Surrogate-model predictions

When W on Hf's site next to a vacancy of O in HfO2 (space group Pca21) is calculated with ML-HSE06, the binding energy (energy released on pairing) for W_{Hf}^0 + V_{O}^+1 → (W_{Hf}-V_{O})^+1 is 0.71 eV.